Estimated by a model fitted to DFT

| formula | case | method | remark | result |
|---|---|---|---|---|
| C-type Y2O3 | nearest-neighbour configuration of an extra C atom between lattice sites and a single Si atom replacing O | ML-HSE06 | shallow levels aren't counted | +6/+5 thermodynamic level (from VBM) 1.43 eV |
| wurtzite GaN | complex of O in place of one N atom and interstitial Be | surrogate HSE06 | shallow levels aren't counted | +3/+1 charge-state transition energy above the VBM 2.56 eV |